Values estimated by a neural network for materials that may not exist (not calculations):

KPdCl<sub>3</sub> (space group C2/m, #12) | ML-HSE | predicted band gap 2.96 eV
Ru2Sr2Bi2O (space group I4/mmm) | ML-HSE | predicted band gap 0.00 eV
Ca<sub>2</sub>CuO<sub>2</sub>Cl (space group R-3m, #166) | ML-DD-RSH-CAM with spin-orbit coupling | predicted band gap 5.82 eV
Co<sub>2</sub>B<sub>6</sub>O<sub>9</sub>F<sub>3</sub>(NO<sub>3</sub>) (space group C2/m, #12) | ML-HSE | predicted band gap 3.92 eV